Phosphorus-site carbon in AgIn$_{2}$PSe$_{2}$ (I$\bar{4}$m2) was studied in ML-r²SCAN+rVV10 with HSE06 band edges (remark: further charges may be stable), where its transition level above valence band (0/-1) equals 0.05 eV.

Within ML-HSE06, on the structure from r²SCAN+U+rVV10, Yb$_{2}$Cu$_{2}$O$_{5}$ (Pna2$_{1}$) is found to have an electronic permittivity of 4.34.

Within ML-r²SCAN+rVV10, LiZr$_{4}$Rh$_{4}$Ga$_{3}$Sn$_{4}$ (P$\bar{4}$3m) is found to have a shear modulus of 51 GPa.

Within ML-r²SCAN+rVV10, the (100) TiSiO$_{4}$ surface (F$\bar{4}$3m) is found to have a surface energy of 1.07 J/m2.

Within ML-r2SCAN meta-GGA, Sr$_{2}$Mg$_{2}$Ga (C2/c) is found to have a predicted band gap of 0.00 eV.

C$_{4}$H$_{12}$O$_{3}$P$_{2}$ (P2$_{1}$) was studied in ML-HSE06 hybrid DFT, where its predicted band gap equals 7.23 eV.

Ba$_{4}$SiP$_{4}$ (P$\bar{4}$3n) was studied in ML-r2SCAN meta-GGA, where its electronic permittivity by r2SCAN equals 7.86.

Within ML-r2SCAN meta-GGA, K3LiNb4O12 (P4mm) (remark: without LO-TO splitting) is found to have a highest zone-center phonon of 890 cm-1.